1. β-Al1.5In0.25Ga0.25O3/β-Al0.5In0.5GaO3 interface on β-Ga2O3(−201): an ML model of a dielectric-dependent hybrid with spin–orbit coupling (remark: this method failed a lab check) Ev(first layer) - Ev(second layer) -0.61 eV
2. β-Al0.5Ga1.5O3/β-Al1.25Ga0.75O3 on β-Al0.25In0.25Ga1.5O3(010): an ML model of a dielectric-dependent hybrid with spin–orbit coupling (remark: this method failed a lab check) Ev(first layer) - Ev(second layer) 0.15 eV
3. KTaO3/BaZrO3 on SrTiO3(001): an ML model of a dielectric-dependent hybrid with spin–orbit coupling (remark: this method failed a lab check) Ev(first layer) - Ev(second layer) -0.04 eV
4. β-AlIn0.25Ga0.75O3/β-Al0.5In0.25Ga1.25O3 interface on β-Ga2O3(010): an ML model of a dielectric-dependent hybrid with spin–orbit coupling (remark: this method failed a lab check) Ev(first layer) - Ev(second layer) -0.18 eV
5. SrZrO3/Ba0.5Sr0.5Zr0.25Ti0.75O3 on Sr0.5Pb0.5Sn0.25Ti0.75O3(001): an ML model of a dielectric-dependent hybrid with spin–orbit coupling (remark: this method failed a lab check) Ev(first layer) - Ev(second layer) -0.58 eV
6. β-Al1.25In0.5Ga0.25O3/β-Al1.5Ga0.5O3 on β-Ga2O3(−201): an ML model of a dielectric-dependent hybrid with spin–orbit coupling (remark: this method failed a lab check) Ev(first layer) - Ev(second layer) 0.48 eV
7. AgNbO3/Ba0.5Pb0.5ZrO3 interface on PbHfO3(001): an ML model of a dielectric-dependent hybrid with spin–orbit coupling (remark: this method failed a lab check) Ev(first layer) - Ev(second layer) 0.21 eV
8. β-In0.25Ga1.75O3/β-Al1.5Ga0.5O3 interface on β-Ga2O3(010): an ML model of a dielectric-dependent hybrid with spin–orbit coupling (remark: this method failed a lab check) Ev(first layer) - Ev(second layer) 0.09 eV
9. CaSn0.25Ti0.75O3/BaZr0.75Ti0.25O3 on SrHf0.25Ti0.75O3(001): an ML model of a dielectric-dependent hybrid with spin–orbit coupling (remark: this method failed a lab check) Ev(first layer) - Ev(second layer) 0.02 eV
10. CaHfO3/BiAl0.25Sc0.75O3 interface on AgNbO3(001): an ML model of a dielectric-dependent hybrid with spin–orbit coupling (remark: this method failed a lab check) Ev(first layer) - Ev(second layer) -1.35 eV
11. Y0.5Bi0.5ScO3/SrSnO3 interface on BaTiO3(001): an ML model of a dielectric-dependent hybrid with spin–orbit coupling (remark: this method failed a lab check) Ev(first layer) - Ev(second layer) 1.68 eV
12. LaLuO3/SrHf0.75Ti0.25O3 interface on LaLuO3(001): an ML model of a dielectric-dependent hybrid with spin–orbit coupling (remark: this method failed a lab check) Ev(first layer) - Ev(second layer) 0.46 eV
13. PbTiO3/AgNbO3 interface on GdScO3(001): an ML model of a dielectric-dependent hybrid with spin–orbit coupling (remark: this method failed a lab check) Ev(first layer) - Ev(second layer) 0.28 eV
14. BaSnO3/SrZr0.5Ge0.5O3 on BaSnO3(001): an ML model of a dielectric-dependent hybrid with spin–orbit coupling (remark: this method failed a lab check) Ev(first layer) - Ev(second layer) -0.26 eV
15. YSc0.75In0.25O3/Sr0.5Ca0.5HfO3 on BiInO3(001): an ML model of a dielectric-dependent hybrid with spin–orbit coupling (remark: this method failed a lab check) Ev(first layer) - Ev(second layer) 0.57 eV
16. LaAl0.25Sc0.75O3/BaZrO3 interface on Ba0.5Pb0.5SnO3(001): an ML model of a dielectric-dependent hybrid with spin–orbit coupling (remark: this method failed a lab check) Ev(first layer) - Ev(second layer) 0.37 eV
17. PbSnO3/SrTiO3 on KTaO3(001): an ML model of a dielectric-dependent hybrid with spin–orbit coupling (remark: this method failed a lab check) Ev(first layer) - Ev(second layer) 0.23 eV
18. YLuO3/LaScO3 on YInO3(001): an ML model of a dielectric-dependent hybrid with spin–orbit coupling (remark: this method failed a lab check) Ev(first layer) - Ev(second layer) 0.38 eV
19. PbZr0.75Sn0.25O3/SrHfO3 on BiScO3(001): an ML model of a dielectric-dependent hybrid with spin–orbit coupling (remark: this method failed a lab check) Ev(first layer) - Ev(second layer) 1.16 eV
20. LaAl0.25Lu0.75O3/Ca0.5Pb0.5Hf0.75Ti0.25O3 interface on SrZr0.75Sn0.25O3(001): an ML model of a dielectric-dependent hybrid with spin–orbit coupling (remark: this method failed a lab check) Ev(first layer) - Ev(second layer) -0.53 eV
21. β-Al1.25In0.25Ga0.5O3/β-Al0.75Ga1.25O3 on β-In0.25Ga1.75O3(010): an ML model of a dielectric-dependent hybrid with spin–orbit coupling (remark: this method failed a lab check) Ev(first layer) - Ev(second layer) -0.17 eV
22. KNbO3/BaSnO3 interface on SrSnO3(001): an ML model of a dielectric-dependent hybrid with spin–orbit coupling (remark: this method failed a lab check) Ev(first layer) - Ev(second layer) 0.64 eV
23. Sr0.5Ca0.5HfO3/Ba0.5Pb0.5HfO3 interface on LaScO3(001): an ML model of a dielectric-dependent hybrid with spin–orbit coupling (remark: this method failed a lab check) Ev(first layer) - Ev(second layer) -0.91 eV
24. β-In0.25Ga1.75O3/β-AlIn0.25Ga0.75O3 interface on β-Al1.25Ga0.75O3(010): an ML model of a dielectric-dependent hybrid with spin–orbit coupling (remark: this method failed a lab check) Ev(first layer) - Ev(second layer) 0.08 eV
25. β-In0.25Ga1.75O3/β-Al1.5In0.5O3 on β-Al0.25Ga1.75O3(−201): an ML model of a dielectric-dependent hybrid with spin–orbit coupling (remark: this method failed a lab check) Ev(first layer) - Ev(second layer) 0.19 eV
26. β-Al0.75In0.25GaO3/β-AlGaO3 on β-Al0.75In0.25GaO3(001): an ML model of a dielectric-dependent hybrid with spin–orbit coupling (remark: this method failed a lab check) Ev(first layer) - Ev(second layer) 0.08 eV
27. YLuO3/CaHfO3 interface on KNb0.5Sb0.5O3(001): an ML model of a dielectric-dependent hybrid with spin–orbit coupling (remark: this method failed a lab check) Ev(first layer) - Ev(second layer) 0.93 eV
28. KTa0.25Sb0.75O3/KTa0.5Sb0.5O3 on AgNbO3(001): an ML model of a dielectric-dependent hybrid with spin–orbit coupling (remark: this method failed a lab check) Ev(first layer) - Ev(second layer) -0.01 eV
29. PbZr0.75Sn0.25O3/BaHf0.5Sn0.5O3 interface on KTaO3(001): an ML model of a dielectric-dependent hybrid with spin–orbit coupling (remark: this method failed a lab check) Ev(first layer) - Ev(second layer) 1.16 eV
30. LaScO3/Ca0.5Pb0.5ZrO3 on SrTiO3(001): an ML model of a dielectric-dependent hybrid with spin–orbit coupling (remark: this method failed a lab check) Ev(first layer) - Ev(second layer) -1.12 eV
31. AgTaO3/LaAl0.75Y0.25O3 interface on Ba0.5Pb0.5Zr0.5Ti0.5O3(001): an ML model of a dielectric-dependent hybrid with spin–orbit coupling (remark: this method failed a lab check) Ev(first layer) - Ev(second layer) 0.55 eV
32. Ca0.5Pb0.5ZrO3/Ba0.5Ca0.5Zr0.75Ge0.25O3 on SrTiO3(001): an ML model of a dielectric-dependent hybrid with spin–orbit coupling (remark: this method failed a lab check) Ev(first layer) - Ev(second layer) 1.64 eV